Formula; Space group; Theory; Plasma frequency [eV]
cubic LiIrGa₂; Fm3̄m; ML-r²SCAN; 7.64
rhombohedral Sc₁₀Si₃Sn₂S₅; R3̄m; ML-r²SCAN; 3.04
NbAl7Zn12Au16; P31m; ML-r²SCAN; 4.66
tetragonal Cu₃Ni₂IrPd₂Rh; P4/nmm; ML-r²SCAN; 4.59